Estimated by a model fitted to DFT

formula; functional; remark; work of separation [J/m²]
rhombohedral Bi(01-12)/cubic BeS(110) junction; ML-predicted r2SCAN+rVV10; this method failed a lab check: work of separation; 0.3
orthorhombic Sb2S3(101)/cubic RbF(100) junction; ML-predicted r2SCAN+rVV10; -; 0.3